{"compound": "Au2In2Sc5Sr8K3 (11-20)", "space_group": "R3m", "method": "an ML model of the study of adsorption in HSE06+D4 (starting from r²SCAN's structures)", "energy change on hydrogen adsorption using the HSE06 hybrid functional with Grimme's D4 dispersion [eV]": -0.93}
{"compound": "AgLaRaS3", "space_group": "Pccn", "method": "ML-r²SCAN+rVV10", "m_h [m₀]": 1.32}
{"compound": "zirconia(111) [Fm-3m]/molybdenum trioxide (100) [Pnma] heterojunction", "method": "ML-r²SCAN+rVV10 with HSE06 band edges", "hole barrier from ZrO2 into MoO3 [eV]": 2.02}
{"compound": "BaB2F8", "space_group": "C2/m", "system": "Na_Ba center", "method": "ML-HSE06", "remark": "further charges may be stable", "(0/-) charge transition level above the VBM [eV]": 1.40}